Machine-learning estimates, not calculations

Within ML-predicted hybrid DFT (HSE06), a complex of Na in an interstitial position and C incorporated on the Hf sublattice in m-hafnia is found to have a pairing energy (energy cost of separating the pair) for (C_Hf-Na_i)⁴⁺ formed from C_Hf³⁺ + Na_i⁺ of 0.45 eV.
Within ML-predicted hybrid DFT (HSE06), a complex of Si incorporated on the Ga sublattice and Na incorporated on the Ga sublattice in β-gallium(III) oxide (remark: shallow levels aren't counted) is found to have a (0/-) level relative to the valence band maximum of 1.11 eV.
Within surrogate hybrid DFT (HSE06), a complex of Ge incorporated on the C sublattice and Al incorporated on the Si sublattice in 4H-silicon carbide in P63mc is found to have a pairing energy (energy cost of separating the pair) for (Al_Si-Ge_C)⁰ formed from Al_Si⁻ + Ge_C⁺ of 0.77 eV.
Within estimated hybrid DFT (HSE06), B on Si's site next to interstitial Cl in HfSiO4 in I41/amd (remark: shallow levels aren't counted) is found to have a (0/-) level relative to the valence band maximum of 4.18 eV.